Task: estimate the ML-r2SCAN result for the (100) surface of monoclinic Ag2VO2(AsO4) (C2/m, monoclinic) (from the bulk band edges).
Answer: ionization energy 6.81 eV